Within ML-r²SCAN, Y6PTe2S3 in Fd-3m is found to have a localized surface plasmon resonance quality factor −ε$_1$/ε$_2$ at 633 nm of 0.33. LaHf2Ir2 in I4/mmm was studied in ML-r²SCAN, where its localized surface plasmon resonance quality factor −ε$_1$/ε$_2$ at 633 nm equals 0.03. Sc$_5$Bi$_3$S in No. 193 was studied in ML-r²SCAN, where its localized surface plasmon resonance quality factor −ε$_1$/ε$_2$ at 633 nm equals 0.00. Within ML-r²SCAN, Pt$_8$Se$_7$O in No. 29 is found to have a localized surface plasmon resonance quality factor −ε$_1$/ε$_2$ at 633 nm of 0.02. ordered Ba$_{0.5}$Ca$_{0.5}$RhN in No. 115 was studied in ML-r²SCAN, where its localized surface plasmon resonance quality factor −ε$_1$/ε$_2$ at 633 nm equals 0.37. Sr$_2$YCu$_2$ in No. 127 was studied in ML-r²SCAN, where its localized surface plasmon resonance quality factor −ε$_1$/ε$_2$ at 633 nm equals 0.49. Within ML-r²SCAN, CaPtNi$_3$ in No. 63 is found to have a localized surface plasmon resonance quality factor −ε$_1$/ε$_2$ at 633 nm of 0.30. Within ML-r²SCAN, La2CuIrAl4 in Amm2 is found to have a localized surface plasmon resonance quality factor −ε$_1$/ε$_2$ at 633 nm of 0.09. Ti$_6$Mn$_4$Ga$_2$Ag$_3$Pt$_{15}$ in No. 160 was studied in ML-r²SCAN, where its localized surface plasmon resonance quality factor −ε$_1$/ε$_2$ at 633 nm equals 0.01. La3YZnGe12Pt3 in Pm was studied in ML-r²SCAN, where its localized surface plasmon resonance quality factor −ε$_1$/ε$_2$ at 633 nm equals 0.01. Within ML-r²SCAN, Ta5Al2V2Ni9 in P42/mmc is found to have a localized surface plasmon resonance quality factor −ε$_1$/ε$_2$ at 633 nm of 0.04. HfTa$_2$Nb$_2$ in No. 166 was studied in ML-r²SCAN, where its localized surface plasmon resonance quality factor −ε$_1$/ε$_2$ at 633 nm equals 0.69.